In6GeBi in P4/mmm, tetragonal by ML-r²SCAN → figure of merit ρλ along the optimal transport axis 9.5 ×10⁻¹⁶ Ω m²
Cu12S6Se in R-3, rhombohedral by ML-r²SCAN → figure of merit ρλ along the optimal transport axis 25.7 ×10⁻¹⁶ Ω m²
AlNi2 in Cm, monoclinic by ML-r²SCAN → figure of merit ρλ along the optimal transport axis 9.5 ×10⁻¹⁶ Ω m²
Rh2PtGa3 in P-3m1, trigonal by ML-r²SCAN → figure of merit ρλ along the optimal transport axis 10.1 ×10⁻¹⁶ Ω m²
Sr3Al2Si2 in C2/m, monoclinic by ML-r²SCAN → figure of merit ρλ along the optimal transport axis 20.7 ×10⁻¹⁶ Ω m²
NbPd4In3 in P-4m2, tetragonal by ML-r²SCAN → figure of merit ρλ along the optimal transport axis 13.2 ×10⁻¹⁶ Ω m²
Ba2NiGe in R3m, rhombohedral by ML-r2SCAN+rVV10 → figure of merit ρλ along the optimal transport axis 24.1 ×10⁻¹⁶ Ω m²
Sr2Zn3SnIn4 in P-4m2, tetragonal by ML-r²SCAN → figure of merit ρλ along the optimal transport axis 16.5 ×10⁻¹⁶ Ω m²